Machine-learning estimates for known or invented materials (not calculations)

With ML-r²SCAN on a learned potential's paths, we obtain for migration of the Ba vacancy in barium orthostannate (Ba₂SnO₄) in #139 (ion charge: 2, path: the easiest) a migration barrier of 1.8 eV.
Calculations on Cdᵢ migration in Hg₂Cd₃Zn₃S₈ in #215 (ion charge: 2, path: the easiest) with ML-r²SCAN+rVV10 on a learned potential's paths yield a migration barrier of 0.6 eV.
With ML-HSE06 on a learned potential's paths, we obtain for migration of the Ag vacancy in GaZn₂AgS₄ in #31 (ion charge: 1, path: the easiest) a migration barrier of 1.2 eV.
With ML-r²SCAN+rVV10 on a learned potential's paths, we obtain for migration of the Ti vacancy in Ti₄Li₆Te₉ in #7 (ion charge: 1, path: the easiest) a migration barrier of 1.2 eV.
Calculations on migration of the O vacancy in lead titanate (PbTiO₃) in #148 (ion charge: -2, path: the easiest) with ML-r²SCAN on a learned potential's paths yield a migration barrier of 0.8 eV.
With ML-r²SCAN on a learned potential's paths, we obtain for migration of the Ca vacancy in CaGeP₂ in #122 (ion charge: 2, path: the easiest) a migration barrier of 0.6 eV.
With ML-HSE06 on a learned potential's paths, we obtain for Be migration by the interstitial mechanism in BeS in F-43m (charge: 2, path: the easiest) a migration barrier of 0.8 eV.
Calculations on migration of the O vacancy in GaInScO₂ in #166 (path: the easiest) with ML-r²SCAN on a learned potential's paths yield a migration barrier of 1.3 eV.
With ML-r²SCAN+rVV10 on a learned potential's paths, we obtain for Sᵢ migration in CrMn₂S₃ in #15 (path: the easiest) a migration barrier of 0.5 eV.
Calculations on P migration by the vacancy mechanism in Fe2P2O7 in C2/m (charge: 2, path: the easiest) with ML-HSE06 on a learned potential's paths yield a migration barrier of 2.0 eV.
Calculations on migration of the Cu vacancy in Cu₆Si₅ in #191 (path: the easiest) with ML-r²SCAN on a learned potential's paths yield a migration barrier of 0.8 eV.
With ML-r²SCAN on a learned potential's paths, we obtain for Mnᵢ migration in Mn₃V in #139 (path: the easiest) a migration barrier of 0.4 eV.